Machine-learning estimates, not calculations

1. h-boron nitride, boron-site magnesium complexed with boron-site titanium: ML-HSE06 (remark: shallow levels aren't counted) E(+2/+1) - E_VBM 0.28 eV
2. cubic gallium monophosphide, gallium-site potassium complexed with gallium-site zirconium: surrogate HSE06 (remark: shallow levels aren't counted) E(+1/0) - E_VBM 0.39 eV
3. rutile titanium(IV) oxide, titanium-site zirconium complexed with the titanium vacancy: ML-estimated HSE06 E_bind ((Zr(Ti)–V(Ti))^{0} from Zr(Ti)^{0} + V(Ti)^{0}, energy cost of separating the pair) -0.02 eV
4. tungsten(IV) selenide in P63/mmc, germanium interstitial migration, bulk 2H, neutral charge state: ML-predicted HSE06 migration barrier 0.9 eV